Rough figures, taken from calculations and perturbed at random

[approximate HSE06] polar orthorhombic hafnium dioxide (space group Pca21, #29), Sr substitutional on Hf next to a Mg substitutional on Hf (remark: the host may rearrange around Mg_Hf–Sr_Hf(-2)): binding energy (positive if they attract) (Mg_Hf(-2) + Sr_Hf(0) → Mg_Hf–Sr_Hf(-2)) = 1.01 eV